Machine-learning estimates, not calculations

With ML-predicted HSE06 hybrid DFT, we obtain for a fluorine atom occupying an oxygen lattice site paired with the cobalt interstitial in monoclinic HfO2 a binding energy (positive if they attract) (F_O(-1) + Co_i(-1) → F_O–Co_i(-2)) of 0.86 eV.